ML-HSE06 + spin-orbit coupling gives the interface of MgS with AlAsSb (Sb fraction 0.6875), coherently strained to (001)-oriented GaAs (remark: this method failed a lab check) a band offset CBM(AlAs0.3125Sb0.6875) − CBM(MgS) of -0.30 eV.